Calculated results with some random noise added

Compound, Space group, Case, Functional, Remark, Result
monoclinic HfO2, P21/c, F on O's site next to interstitial N, approximate HSE06, F_O–N_i can rearrange into a lower defect; N_i can rearrange into a lower defect, pairing energy for (F_O–N_i)^{+4} formed from F_O^{+1} + N_i^{+3} (energy released on pairing) -0.4 eV
4H-silicon carbide, "P63mc, hexagonal", defect pair of a C-on-Si antisite and Ti substituting for Si (C_Si–Ti_Si), approximate HSE06, -, pairing energy for neutral defects (energy released on pairing) 0.04 eV
α-gallium nitride, -, defect pair of In substituting for Ga and a native N interstitial (In_Ga–N_i), approximate HSE06, -, pairing energy for (In_Ga–N_i)^{0} formed from In_Ga^{0} + N_i^{0} (energy released on pairing) -0.55 eV
beta-silicon nitride, -, defect pair of Al substituting for Si and Ge substituting for Si (Al_Si–Ge_Si), approximate HSE06, -, pairing energy for Fermi level at the valence band maximum (energy released on pairing) 0.13 eV
beta-Ga2O3, C2/m, C on O's site next to F on O's site, approximate HSE06, the host may rearrange around C_O–F_O(+3); the host may rearrange around C_O(+2), pairing energy for (C_O–F_O)^{+3} formed from C_O^{+2} + F_O^{+1} (energy released on pairing) -0.56 eV
wurtzite aluminum nitride, "P63mc, hexagonal", defect pair of Mg substituting for Al and Zn substituting for Al (Mg_Al–Zn_Al), approximate HSE06, -, pairing energy for (Mg_Al–Zn_Al)^{-2} formed from Mg_Al^{-1} + Zn_Al^{-1} (energy released on pairing) -0.6 eV
α-quartz silica, -, defect pair of Ga substituting for Si and Hf substituting for Si (Ga_Si–Hf_Si), approximate HSE06, Ga_Si–Hf_Si(+1) has rearranged away from the named sites; the host may rearrange around Ga_Si–Hf_Si(+1), pairing energy for (Ga_Si–Hf_Si)^{+1} formed from Ga_Si^{+1} + Hf_Si^{0} (energy released on pairing) 0.78 eV
alpha-alumina, -, defect pair of Ga substituting for Al and a native O interstitial (Ga_Al–O_i), approximate HSE06, -, pairing energy for (Ga_Al–O_i)^{0} formed from Ga_Al^{0} + O_i^{0} (energy released on pairing) -0.25 eV
diamond (carbon), -, defect pair of substitutional Al and substitutional Al (Al_C–Al_C), approximate HSE06, -, pairing energy for (Al_C–Al_C)^{0} formed from Al_C^{0} + Al_C^{0} (energy released on pairing) 2.61 eV
ZB gallium arsenide, -, defect pair of Cu substituting for Ga and O substituting for As (Cu_Ga–O_As), approximate HSE06, -, pairing energy for Fermi level at the valence band maximum (energy released on pairing) 0.78 eV
disilicon dinitride oxide, "Cmc21, orthorhombic", defect pair of B substituting for Si and C substituting for N (B_Si–C_N), approximate HSE06, B_Si–C_N(+2) has rearranged away from the named sites; the host may rearrange around B_Si–C_N(+2); B_Si–C_N can rearrange into a lower defect, pairing energy for (B_Si–C_N)^{+2} formed from B_Si^{+1} + C_N^{+1} (energy released on pairing) 2.66 eV
zinc-blende GaSb, F-43m, Zn on Ga's site next to a vacancy of Sb, approximate HSE06, v_Sb can rearrange into a lower defect, pairing energy for (Zn_Ga–v_Sb)^{0} formed from Zn_Ga^{-1} + v_Sb^{+1} (energy released on pairing) 0.36 eV
bixbyite In2O3, Ia-3, Ga on In's site next to Mo on In's site, approximate HSE06, -, pairing energy for (Ga_In–Mo_In)^{+2} formed from Ga_In^{0} + Mo_In^{+2} (energy released on pairing) 0.02 eV
α-quartz GeO2, P3121, F on O's site next to Si on Ge's site, approximate HSE06, F_O–Si_Ge(-1) has rearranged away from the named sites, pairing energy for Fermi level at the conduction band minimum (energy released on pairing) -0.51 eV
diamond cubic silicon, "Fd-3m, cubic", defect pair of substitutional Se and substitutional Se (Se_Si–Se_Si), approximate HSE06, -, pairing energy for (Se_Si–Se_Si)^{0} formed from Se_Si^{0} + Se_Si^{0} (energy released on pairing) 1.97 eV
zinc-blende GaP, F-43m, Si on Ga's site next to Te on P's site, approximate HSE06, -, pairing energy for Fermi level at the conduction band minimum (energy released on pairing) 1.08 eV